According to ML-HSE06, O at the P position in MgP2 (No. 96) (remark: further charges may be stable) has a (0/1-) acceptor level below the conduction band of 0.82 eV.
According to ML-r2SCAN + SOC, TaURbO6 (No. 74) has a valence-band spin-splitting constant of 0.0000 eV Å.
At the ML-r2SCAN level, Os2Mg3YLa6Ba3 (No. 8) shows an elastic constant C12 of 18 GPa.
At the ML-r2SCAN+rVV10 shifted to the HSE06 gap level, Ba2YInTe5 (Cmc21) shows a theoretical maximum power conversion efficiency of a 0.5 μm thick solar cell from direct absorption of 27.6 %.
According to ML-r2SCAN+rVV10 shifted to the HSE06 gap, Y2Cs3Br9 (No. 164) has an ordinary-ray index of refraction at a wavelength of 589 nm of 1.84.
According to ML-r2SCAN+rVV10, hexagonal LaZn5 (10-10) with a hexagonal Mg (0001) overlayer has a contact potential difference V_CPD of -0.25 eV.
At the ML-r2SCAN+U level, InNi2BiO6 (No. 146) shows a cv at 298 K of 0.368 J/(g K).
According to ML-r2SCAN+U and HSE06, ZnCoF4 (Cmmm) has an ionic dielectric constant of 4.03.